ML estimates for possibly hypothetical materials:

With an ML model of the study of adsorption in HSE06 (starting from r2SCAN+rVV10's structures), we obtain for a (010)-oriented Zn₂SnSiN₄ surface (No. 31) an energy of sulfur adsorption with the Heyd–Scuseria–Ernzerhof (HSE06) functional of 0.33 eV.
Calculations on Ni2AlSi (P21/m) with ML-r2SCAN yield an estimated electronic band gap of 0.00 eV.
With ML-HSE06 + spin-orbit coupling, we obtain for the InN₀.₁₈₇₅As₀.₈₁₂₅–In₀.₅Ga₀.₅As₀.₇₅P₀.₂₅ heterointerface (substrate: GaAs(001)) (remark: this method failed a lab check) an electron barrier from InAs₀.₈₁₂₅N₀.₁₈₇₅ into In₀.₅Ga₀.₅As₀.₇₅P₀.₂₅ of 0.42 eV.
With ML-r2SCAN, we obtain for an amorphous SiO₂–HfO₂ dielectric stack incorporating a layer of Ce–Li–O with cation fractions of 75% Ce and 25% Li (remark: a learned potential made the glass; this method failed a lab check; the HfO2 is largely crystalline) a ΔVt of -0.605 V.